ML-r2SCAN+rVV10 predicts that CuPd(110) on top of WO3(001) (remark: this method failed a lab check) has a W_sep of 0.74 J/m^2.